Crystal; Space group; Case; Functional; Remark; Result
Tb₄TeC₂N; P4/mmm; -; ML-r²SCAN; -; ħω_p (intraband, unscreened) 2.99 eV
Cs₁₁Cr₆Ni₂Br₃₃; P6₃/mmc; -; ML-r²SCAN+U+rVV10; -; vibrational zero-point energy 20.8 meV/atom
Cd₅Po₄S; R3m; -; ML-r²SCAN+rVV10; -; phonon free energy Fph(1000 K) -569 meV/atom
amorphous Se₀.₄₂Ge₀.₃₇Sb₀.₂₁; -; -; ML-r²SCAN+rVV10; a learned potential made the glass; mean bond length 2.559 Å
MgB2 on InAs(001); -; -; ML-r²SCAN with HSE06 band edges; this method failed a lab check; ΦBp 0.83 eV
Mn3InN; Pm-3m; -; ML-r²SCAN; -; atomic volume 13.5 Å^3/atom
KMgAs₄; Pm; T = 300 K; ML-r²SCAN+rVV10; -; median group velocity of heat-carrying phonons 1.80 km/s
RbYS4; P4/nbm; -; ML-HSE; -; bandgap calculated with spin–orbit coupling (SOC) 1.98 eV
Ca3BiAs; P63/mmc; -; ML-r²SCAN+rVV10; -; stiffness coefficient c11 68 GPa
CuS(0001)/Sr₃Ti₂O₇(001) contact; -; -; ML-r²SCAN+rVV10 with HSE06 band edges; this method failed a lab check; ΦBp 2.64 eV
K3PuF6; P21/c; -; ML-r²SCAN+U and HSE06; -; refractive index anisotropy (Δn) 0.010
LiMg2Ga4; I4/mmm; -; ML-r²SCAN; -; atomic volume 18.1 Å^3/atom
Sc₂RuAl; P4/mmm; -; ML-r²SCAN; -; interband part of Im ε(ω) at a photon energy of 2 eV 22.5
Te4YSe5; I4/mmm; -; ML-r²SCAN+rVV10; -; fraction of daylight transmitted by a 10-nm-thick film 37.1 %
Tm₃ZrN₄; Cmmm; -; ML-r²SCAN; -; interband part of Im ε(ω) at a photon energy of 2 eV 0.341
Y₂RhIr₃P₄; P4̄m2; -; ML-r²SCAN; -; maximum phonon frequency 431 cm⁻¹